Learned estimates of DFT results (not first-principles results).

Calculations on the Si_P defect in orthorhombic Sr3P4 in Fdd2, No. 43 with ML-HSE06 (remark: further charges may be stable) yield a transition level above valence band (0/-1) of 0.84 eV.